Values estimated by a neural network for possibly hypothetical materials:

1. cubic KZnF$_{3}$(110) covered by cubic NaCl(100): ML-r2SCAN+rVV10 with HSE06 band edges valence band lineup (NaCl measured from KZnF$_{3}$) 1.0 eV
2. Pn-3m SiC2N4(110) on I-4 ZnAl2Te4(001), fit 2: ML-r2SCAN+rVV10 with HSE06 band edges valence band lineup (SiC$_{2}$N$_{4}$ measured from ZnAl$_{2}$Te$_{4}$) -2.0 eV
3. monoclinic SrSiO$_{3}$(11$\bar{1}$) covered by monoclinic LaTaO$_{4}$(100): ML-r2SCAN+rVV10 with HSE06 band edges valence band lineup (LaTaO$_{4}$ measured from SrSiO$_{3}$) 0.7 eV
4. trigonal SrMg$_{2}$N$_{2}$(0001) covered by hexagonal PbI$_{2}$(0001) [4H polytype]: ML-r2SCAN+rVV10 with HSE06 band edges valence band lineup (PbI$_{2}$ measured from SrMg$_{2}$N$_{2}$) -2.2 eV
5. cubic NaCl(110) covered by α-BiTaO$_{4}$(110), coincidence cell 3: ML-r2SCAN+rVV10 with HSE06 band edges valence band lineup (BiTaO$_{4}$ measured from NaCl) 0.4 eV
6. orthorhombic LaAsTe(001) covered by cubic BaO(100): ML-r2SCAN+rVV10 with HSE06 band edges valence band lineup (BaO measured from LaAsTe) -2.3 eV
7. orthorhombic SiS$_{2}$(110) covered by cubic GaAs(110), coincidence cell 2: ML-r2SCAN+rVV10 with HSE06 band edges valence band lineup (GaAs measured from SiS$_{2}$) 1.9 eV
8. orthorhombic MgTe$_{2}$O$_{5}$(010) covered by rhombohedral NiBr$_{2}$(0001): ML-r2SCAN+rVV10 with HSE06 band edges valence band lineup (NiBr$_{2}$ measured from MgTe$_{2}$O$_{5}$) -1.0 eV
9. wolframite InNbO$_{4}$(11$\bar{1}$) covered by tetragonal SnO$_{2}$(110): ML-r2SCAN+rVV10 with HSE06 band edges valence band lineup (SnO$_{2}$ measured from InNbO$_{4}$) -0.1 eV
10. trigonal SiO$_{2}$(10$\bar{1}$1) covered by orthorhombic InS(010), coincidence cell 2: ML-r2SCAN+rVV10 with HSE06 band edges valence band lineup (InS measured from SiO$_{2}$) 3.1 eV
11. cubic BaF$_{2}$(111) covered by orthorhombic GeS(100): ML-r2SCAN+rVV10 with HSE06 band edges valence band lineup (GeS measured from BaF$_{2}$) 4.3 eV
12. P63/mmc LaSeF(10-10) on P-4m2 Ga2AsP(100) [zincblende (110)]: ML-r2SCAN+rVV10 with HSE06 band edges valence band lineup (LaSeF measured from Ga$_{2}$AsP) -1.1 eV